Machine-learning estimates, not calculations

tetragonal Nb<sub>5</sub>Te<sub>4</sub> (100)/tetragonal Ba<sub>3</sub>SiO<sub>5</sub> (112) was studied in ML-predicted r²SCAN+rVV10 (remark: this method failed a lab check: work of separation), where its work of separation W<sub>sep</sub> equals 0.3 J m⁻².